Compound  Space group  Functional  Predicted E_gap [eV]
Mn6 S8 Y1  R3̄  ML-HSE06  0.06
Ca3Al2P4  C2/c  ML-DD-RSH-CAM with spin-orbit coupling  2.07
In1 Sb4 Sc1 Sr3  P3m1  ML-HSE06  0.27
Si2H5KN3O4AsS  P-1  ML-HSE06  5.12